Estimated by a model fitted to DFT

Zr-terminated orthorhombic perovskite-structured SrZrO₃ (010)/K (110) interface by ML-estimated r2SCAN+rVV10 (remark: this method failed a lab check: a work of adhesion's change between two substrates) => work of separation 0.64 J/m²
P4/mmm CoPt(001) on Pm-3m BaSnO3(100) by ML-estimated r2SCAN+rVV10 (remark: this method failed a lab check: work of separation) => work of separation 2.1 J/m²
cubic La (100) grown on Nb₃Si (100) by ML-estimated r2SCAN+rVV10 => work of separation 3.07 J/m²
Ni₃Sn₄ (100) grown on hexagonal GaN (0001)A by ML-estimated r2SCAN+rVV10 (remark: this method failed a lab check: work of separation) => work of separation 2.08 J/m²
RuO₂ (101) grown on TiRu (110) by ML-estimated r2SCAN+rVV10 => work of separation 4.64 J/m²
P-3m1 SrMg2N2(0001) on Cmc21 HfGeTe4(010) by ML-estimated r2SCAN+rVV10 => work of separation 0.32 J/m²
K (110) grown on CaZnF₄ (001) by ML-estimated r2SCAN+rVV10 (remark: this method failed a lab check: work of separation) => work of separation 0.42 J/m²
BaMoO₃ (111) grown on Zn (0001) by ML-estimated r2SCAN+rVV10 => work of separation 1.96 J/m²
monoclinic MoO₂ (010) grown on Co₂MnSn (111) by ML-estimated r2SCAN+rVV10 => work of separation 2.49 J/m²
Pt₂Si₃ (0001) grown on ZrW₂ (111) by ML-estimated r2SCAN+rVV10 => work of separation 4.46 J/m²
Ac (111) grown on ScRh₃ (111) by ML-estimated r2SCAN+rVV10 => work of separation 3.21 J/m²
WC (101̄1) grown on SrS (100) by ML-estimated r2SCAN+rVV10 (remark: this method failed a lab check: work of separation) => work of separation 0.97 J/m²
Si₃N₄ (0001) (β-silicon nitride type)/TiAl (101) interface by ML-estimated r2SCAN+rVV10 (remark: this method failed its lab check) => work of separation 2.93 J/m²
PtTe (0001) grown on CuGaSe₂ (101) by ML-estimated r2SCAN+rVV10 (remark: this method failed a lab check: work of separation) => work of separation 0.42 J/m²
LaMg (111) grown on cubic ZrO₂ (110) by ML-estimated r2SCAN+rVV10 (remark: this method failed a lab check: work of separation) => work of separation 1.81 J/m²
TaAs₂ (101̄) grown on PdHg (101) by ML-estimated r2SCAN+rVV10 => work of separation 1.39 J/m²
CdSnAs₂ (110) grown on CuGaTe₂ (110) by ML-estimated r2SCAN+rVV10 => work of separation 1.14 J/m²
Cu (110) grown on ErAuSn (110) by ML-estimated r2SCAN+rVV10 (remark: this method failed a lab check: work of separation) => work of separation 2.62 J/m²
ZrO₂ (110) (polar orthorhombic hafnia type)/Sr (001) interface by ML-estimated r2SCAN+rVV10 (remark: this method failed a lab check: a work of adhesion's change between two substrates) => work of separation 1.21 J/m²
R-3m RbDyS2(0001) on P3121 AlPO4(0001) by ML-estimated r2SCAN+rVV10 => work of separation 0.58 J/m²
SiC (110) (zinc blende type)/Rh (001) interface by ML-estimated r2SCAN+rVV10 (remark: this method failed its lab check) => work of separation 4.21 J/m²
Ir (110) grown on Ti (0001) by ML-estimated r2SCAN+rVV10 => work of separation 6.8 J/m²
I-4 Zr3Te(110) on Pnnm InS(100) by ML-estimated r2SCAN+rVV10 (remark: this method failed a lab check: work of separation) => work of separation 3.38 J/m²
NbGa₃ (112) grown on SrO (100) by ML-estimated r2SCAN+rVV10 (remark: this method failed a lab check: work of separation) => work of separation 1.17 J/m²
Na (111) grown on Cu₂O (111) by ML-estimated r2SCAN+rVV10 (remark: this method failed a lab check: work of separation) => work of separation 1.21 J/m²
Hf₂Ge (101) grown on AuSn (101̄1) by ML-estimated r2SCAN+rVV10 => work of separation 2.55 J/m²
Au (111) grown on Ti₅Si₃ (101̄0) by ML-estimated r2SCAN+rVV10 => work of separation 3.72 J/m²
ZrPtGe (001) grown on PdSi (101) by ML-estimated r2SCAN+rVV10 => work of separation 2.96 J/m²
Re (101̄1) grown on Cu (110) by ML-estimated r2SCAN+rVV10 => work of separation 3.89 J/m²
Fm-3m Pt(111) on P21/c Ba2TiO4(001) by ML-estimated r2SCAN+rVV10 (remark: this method failed a lab check: work of separation) => work of separation 0.96 J/m²
BaNb₄O₆ (001) grown on AlSb (110) by ML-estimated r2SCAN+rVV10 (remark: this method failed a lab check: work of separation) => work of separation 0.57 J/m²
V (110) grown on CuInSe₂ (110) by ML-estimated r2SCAN+rVV10 (remark: this method failed a lab check: work of separation) => work of separation 2.74 J/m²